Surrogate-model predictions

Formula & Space group & Case & Theory & Remark & Result \\
\hline
α-quartz SiO2 & - & Na substituting for Si next to a Na atom at an interstitial site & ML-predicted HSE06 & shallow levels aren't counted & +2/+1 level relative to the VBM 0.43 eV \\
monoclinic HfO2 & P21/c & Br at an O site next to a Na_Hf substitution & ML-HSE06 & shallow levels aren't counted & transition level above valence band (+3/+2) 0.78 eV \\
β-Ga2O3 & - & complex of Lu occupying one Ga site and the N interstitial at nearest-neighbour separation & ML-HSE06 & shallow levels aren't counted & +1/0 level relative to the VBM 2.25 eV \\
alpha-Al2O3 & - & B on Al's site next to interstitial H & ML-HSE06 & shallow levels aren't counted & +2/+1 ionization level above the VBM 0.19 eV \\
4H-SiC & - & nearest-neighbor pair of titanium replacing a silicon atom and aluminum at a carbon site & ML-predicted HSE06 & shallow levels aren't counted & +1/0 ionization level above the VBM 0.92 eV \\
monoclinic ZrO2 & P21/c & Al_Zr substitutional defect directly beside Zn occupying one Zr site & ML-estimated HSE06 & shallow levels aren't counted & 0/-1 ionization level above the VBM 1.04 eV \\
HfZrO4 & Pc & single La atom replacing Zr paired with W substituting for Zr at nearest-neighbour distance, an ordered alloy & ML-estimated HSE06 & shallow levels aren't counted & transition level above valence band (-4/-5) 5.47 eV \\
wurtzite AlN & - & Mn_Al-V_Al complex & ML-predicted HSE06 & shallow levels aren't counted & transition level above valence band (0/-1) 1.92 eV \\
zinc-blende SiGe & - & Ag on Si's site next to a vacancy of Si, an ordered alloy & ML-HSE06 & shallow levels aren't counted & transition level above valence band (+1/0) 0.1 eV \\
anatase TiO2 & - & Ge_Ti-W_Ti complex & estimated HSE06 & shallow levels aren't counted & thermodynamic +1/0 level above the valence band 3.59 eV \\
argutite (GeO2) & - & one Mn atom in place of a host Ge atom in the first coordination shell of Zn substituting for Ge & ML-predicted HSE06 & shallow levels aren't counted & transition level for -2/-3 relative to the VBM 3.5 eV \\
wurtzite ZnO & P63mc & nearest-neighbour pair of Sn at a site normally held by Zn and a single Be atom replacing Zn & ML-predicted HSE06 & shallow levels aren't counted & ε(+1/0) referenced to the valence band edge 2.51 eV \\